Estimated by a model fitted to DFT

Cu3NbS4(100) covered by MgPd(100) | ML-r2SCAN+rVV10 (remark: this method failed a lab check: work of separation) | work of separation 1.3 J/m²
PtCoO2(0001) covered by ThSe(100) | ML-r2SCAN+rVV10 | work of separation 4.83 J/m²
tetragonal MoO2(001) covered by Nb3Ge(110) | ML-r2SCAN+rVV10 | work of separation 3.62 J/m²
I4/mmm NbPd3(101) on Pm-3n Mo3Ge(100) | ML-r2SCAN+rVV10 | work of separation 4.6 J/m²
F-43m CuBr(110) on P4/nmm PrOI(001) | ML-r2SCAN+rVV10 | work of separation 0.19 J/m²
Li(100) covered by Mo(110) | ML-r2SCAN+rVV10 | work of separation 2.02 J/m²
Ir(111) on Sr-ended SrZrO3(101) (orthorhombic perovskite structure) | ML-r2SCAN+rVV10 (remark: this method failed a lab check: a work of adhesion's change between two substrates) | work of separation 1.08 J/m²
Nb2O5(100) covered by ScNi2(111) | ML-r2SCAN+rVV10 (remark: this method failed a lab check: work of separation) | work of separation 2.35 J/m²
Ta2AlC(0001) covered by Ir4Si5(001) | ML-r2SCAN+rVV10 | work of separation 4.56 J/m²
SrIn2P2(0001) covered by ZrSi2(001) | ML-r2SCAN+rVV10 (remark: this method failed a lab check: work of separation) | work of separation 1.61 J/m²
SiGe(110) covered by BaMg2As2(0001) | ML-r2SCAN+rVV10 | work of separation 0.97 J/m²
I4/mmm TiH2(101) on P21/c TlAsS2(001) | ML-r2SCAN+rVV10 (remark: this method failed a lab check: work of separation) | work of separation 0.8 J/m²
Cu3TaSe4(110) covered by BaMoO3(110) | ML-r2SCAN+rVV10 (remark: this method failed a lab check: work of separation) | work of separation 0.95 J/m²
Ti5Se4(100) covered by Co2FeAl(111) | ML-r2SCAN+rVV10 | work of separation 2.75 J/m²
Ge4As2Te7(0001) covered by TaTe2(20-1) | ML-r2SCAN+rVV10 (remark: this method failed a lab check: work of separation) | work of separation 0.3 J/m²
P63/mmc Ti3SiC2(0001) on Fm-3m KCl(100) | ML-r2SCAN+rVV10 (remark: this method failed a lab check: work of separation) | work of separation 0.21 J/m²